formula	space group	case	theory	remark	result
orthorhombic RbNdMo<sub>2</sub>O<sub>8</sub>	Pbcn, No. 60	Mg<sub>Nd</sub>	ML-DD-RSH-CAM	further charges may be stable; 4f levels left out	transition level ε(+/0) measured from the VBM 1.87 eV
amorphous Bi<sub>0.08</sub>As<sub>0.23</sub>Se<sub>0.69</sub>	-	-	ML-r²SCAN+rVV10	a learned potential made the glass	energy of formation ΔE<sub>f</sub> -0.04 eV atom⁻¹
NaSbO3/SrZr0.25Hf0.75O3 on KTa0.25Nb0.75O3(001)	-	-	an ML model of a dielectric-dependent hybrid+SOC	this method failed a lab check	CBO (SrZr<sub>0.25</sub>Hf<sub>0.75</sub>O<sub>3</sub> − NaSbO<sub>3</sub>) 3.54 eV
C30H38N4O6S2	P-1	-	an ML model of an optimally tuned hybrid with spin-orbit coupling	-	estimated bandgap energy 5.13 eV
tetragonal AgHg<sub>2</sub>GaS<sub>4</sub>	I-42m, No. 121	-	ML-r2SCAN meta-GGA	-	low-frequency dielectric constant 16.9
Sr16In13	Pm-3n	-	ML-r2SCAN meta-GGA	-	plasma frequency ω<sub>p</sub> 1.56 eV
Dy10Y5Si6B3O39	P212121	-	ML-HSE06 hybrid DFT	4f levels left out	estimated bandgap energy 6.31 eV
R-3m MgB9N(0001) on P-3m1 TiS2(0001)	-	-	ML-r²SCAN+rVV10 with HSE06 band edges	-	VBO (MgB<sub>9</sub>N − TiS<sub>2</sub>) -0.62 eV
tetragonal ordered Ti<sub>0.75</sub>Zr<sub>0.25</sub>O<sub>2</sub>	I-42m, No. 121	Zn<sub>Ti</sub>	ML-r²SCAN with HSE06 band edges	further charges may be stable	transition level ε(0/-) measured from the VBM 0.89 eV
trigonal Nb<sub>6</sub>ZnBi	P3m1, No. 156	-	ML-r2SCAN meta-GGA	-	estimated bandgap energy 0.00 eV
orthorhombic Mg<sub>6</sub>Ge<sub>2</sub>Si	Immm, No. 71	-	ML-r2SCAN meta-GGA	-	r2SCAN electronic dielectric constant 13.2
Zn9GeS10	C2221	-	ML-r2SCAN meta-GGA	-	estimated bandgap energy 1.58 eV
AlTc on amorphous Al2O3 with 4.5 O/nm² between them	-	-	ML-r2SCAN meta-GGA	a learned potential made the glass	unrelaxed W<sub>sep</sub> 2.60 J m-2
hexagonal indium arsenide	P6<sub>3</sub>mc, No. 186	Mg<sub>In</sub>	ML-HSE06 hybrid DFT	further charges may be stable	transition level ε(0/-) measured from the VBM 0.04 eV
amorphous W<sub>0.46</sub>Al<sub>0.42</sub>B<sub>0.12</sub>	-	-	ML-r2SCAN meta-GGA	a learned potential made the glass	energy of formation ΔE<sub>f</sub> 0.11 eV atom⁻¹
TiOs on CdZnTe2(110)	-	-	ML-r2SCAN meta-GGA	-	specific interfacial energy 1.25 J m-2
trigonal strontium metaantimonate(0001)	P-31m, No. 162	from the bulk band edges	ML-HSE06 hybrid DFT	-	valence band maximum below the vacuum level 6.02 eV
crystalline Ir3Os on amorphous ZrO2	-	-	ML-r2SCAN meta-GGA	a learned potential made the glass; this method failed a lab check	effective gate work function φ<sub>m</sub>,eff 4.93 eV
ZnCoSn3O8	R3m	-	ML-G0W0 with spin-orbit coupling	-	estimated bandgap energy 2.16 eV
orthorhombic silver zinc tin sulfide(010)	Pmn2<sub>1</sub>, No. 31	from the bulk band edges	ML-r2SCAN meta-GGA	-	valence band maximum below the vacuum level 5.53 eV
Ti2Rh6B	Fm-3m	-	ML-r2SCAN meta-GGA	-	plasma frequency ω<sub>p</sub> 4.47 eV
orthorhombic Ca<sub>2</sub>MgO<sub>3</sub>	Cmc2<sub>1</sub>, No. 36	Mg<sub>i</sub>	ML-HSE06 hybrid DFT	further charges may be stable	transition level ε(+/0) measured from the VBM 4.91 eV
Cu(001) in contact with CrB-structured YSi(111)	-	-	ML-r²SCAN+rVV10	this method failed a lab check	ideal work of separation (W<sub>sep</sub>) 2.58 J m-2
Sn3NiO4	P-3	-	ML-r²SCAN+U	-	mean linear CTE at 300 K 13.9 10⁻⁶/K